Throughout this document, values are a machine-learned model's estimates of what the named functional would produce, not calculations or measurements. Some random noise has been added.

System: the TaNi₂Ga/Ge(001) interface with an extra Ti atom between lattice sites (remark: an idealized interface); functional: surrogate r2SCAN meta-GGA; segregation energy (dopant energy at the best interface site minus that inside the semiconductor): about -2.8 eV.
The segregation energy (best interface site versus semiconductor bulk, negative values favour pile-up) that surrogate r2SCAN meta-GGA assigns to an extra Cu atom between lattice sites at the Si(111) face beneath a layer of Sn (remark: an idealized interface) is -1.8 eV.
Next is a substitutional Si atom sitting between the Li film and the Ge(110) surface (remark: an idealized interface), where surrogate r2SCAN meta-GGA puts the interface segregation energy at 0.0 eV.
The predicted bulk-to-interface transfer energy (dopant energy at the best interface site minus that in the semiconductor) for the Co_i defect at the interface of a-Ho₂Si₂O₇ on Si(001) (remark: an idealized interface; a learned potential made the glass), using surrogate r2SCAN meta-GGA, is 0.21 eV.
For reference, the surrogate r2SCAN meta-GGA segregation energy per dopant atom for Be at a site normally held by Ge at the plane of contact between PdGe (MnP type) and Ge(001) (remark: an idealized interface) is -0.7 eV.
Note that the surrogate r2SCAN meta-GGA best-site segregation energy (interface minus semiconductor interior) for the Al/Ge(001) heterointerface hosting the Hf_i defect (remark: an idealized interface) is -3.4 eV.
For the segregation energy for Au at an interstitial site located at the Si(001)/Ca₅Ge₃ boundary (remark: an idealized interface), the surrogate r2SCAN meta-GGA value is -3.2 eV.
Question: For one Cr atom in an interstitial position at the buried interface of a-Hf₀.₇Ga₀.₃O₁.₈₅-covered SiGe₃(001) (remark: an idealized interface; a learned potential made the glass), what is the segregation energy (best interface site versus semiconductor bulk, negative values favour pile-up) in surrogate r2SCAN meta-GGA? Answer: -0.9 eV.
Applied to the vanadium interstitial sitting between the V₃Ir film and the Si(001) surface (remark: an idealized interface), surrogate r2SCAN meta-GGA gives the interfacial segregation energy as -2.94 eV.
We report the surrogate r2SCAN meta-GGA segregation energy (energy change on moving the dopant from inside the semiconductor to its most stable interface site) for the NbGe₂/Si(001) interface with In on the Si sublattice (remark: an idealized interface) as about -1.36 eV.
Next is an interstitial Fe atom at the buried interface of ZrNi₂Ga-covered SiGe(001) (remark: an idealized interface), where surrogate r2SCAN meta-GGA puts the energy of segregation (dopant at the optimal interface site minus dopant in the semiconductor) at -3.4 eV.
For LaSi on Ge(001) with Mg substituting for Ge at the interface (remark: an idealized interface), the segregation energy per atom (most stable interface position minus a position inside the semiconductor) expected from surrogate r2SCAN meta-GGA is about -1.85 eV.
Surrogate r2SCAN meta-GGA predicts the minimum segregation energy (interface minus semiconductor interior, at the most favourable site) for Ti at an interstitial site at the Ge(001) face beneath a layer of W (remark: an idealized interface) to be about -2.3 eV.
For a system consisting of Mn at an interstitial site at the interface between Pd₂Ga and Si(110) (remark: an idealized interface), the surrogate r2SCAN meta-GGA interface segregation energy is about -1.87 eV.
Applied to the Pt_i defect at the plane of contact between TaB₂ and Si(001) (remark: an idealized interface), surrogate r2SCAN meta-GGA gives the segregation energy as -2.58 eV.
For a system consisting of the B_Si substitutional defect at the Cu/SiGe(110) interface (remark: an idealized interface), the surrogate r2SCAN meta-GGA segregation energy is about -0.2 eV.
The segregation energy (energy change on moving the dopant from inside the semiconductor to its most stable interface site) obtained with surrogate r2SCAN meta-GGA for an extra Ti atom between lattice sites at the interface between Pt₂Ge and Ge(001) (remark: an idealized interface) is -2.6 eV.
Turning to an extra Pt atom between lattice sites at the interface of NiGe on Si(001) (remark: an idealized interface), the surrogate r2SCAN meta-GGA interfacial segregation energy (energy at the preferred interface site, taking the semiconductor interior as zero) amounts to -2.3 eV.
